{"compound": "MnSe", "space_group": "P-62m", "system": "Se migration by the interstitial mechanism, path: the easiest", "method": "ML-r²SCAN on a learned potential's paths", "diffusion barrier [eV]": 0.3}
{"compound": "Ti2Ca6SiO12", "space_group": "P2/m", "system": "O vacancy migration, ion charge: -2, path: the easiest", "method": "ML-HSE06 on a learned potential's paths", "diffusion barrier [eV]": 0.7}
{"compound": "aluminum zirconium nitride Al2Zr2N3", "space_group": "C2/m", "system": "migration of the N interstitial, path: the easiest", "method": "ML-r²SCAN on a learned potential's paths", "diffusion barrier [eV]": 1.5}
{"compound": "strontium lanthanum bismuth telluride SrLaBiTe", "space_group": "F-43m", "system": "migration of the Bi interstitial, ion charge: 1, path: the easiest", "method": "ML-HSE06 on a learned potential's paths", "diffusion barrier [eV]": 0.4}